Within ML-DFT-r2SCAN, HfZrBiP (space group P-6m2) is found to have a stiffness matrix element C12 of 78 GPa.

Within ML-DFT-r2SCAN, Ba₂SbO₃ (space group P3̄m1) is found to have a stiffness matrix element C12 of 51 GPa.

HoHfSc₃ (space group P3̄1m) was studied in ML-r²SCAN+rVV10, where its stiffness matrix element C12 equals 39 GPa.

Within ML-DFT-r2SCAN, Ti₂FeCa (space group Fm3̄m) is found to have a stiffness matrix element C12 of 39 GPa.